Surrogate-model predictions

surrogate r2SCAN+rVV10 predicts that P63/mmc Ho(0001) on P63mc GaN(0001)A (remark: this method failed a lab check: work of separation) has an ideal work of separation of 3.96 J/m². surrogate r2SCAN+rVV10 predicts that β-Co(100) on top of Si2N2O(010) (remark: this method failed a lab check: work of separation) has an ideal work of separation of 2.31 J/m². surrogate r2SCAN+rVV10 gives Fe(100) on top of KF(100) (remark: this method failed a lab check: work of separation) an ideal work of separation of 0.07 J/m². surrogate r2SCAN+rVV10 predicts that Pm-3m HfRu(111) on P42/mnm CoGa3(111) has an ideal work of separation of 4.4 J/m².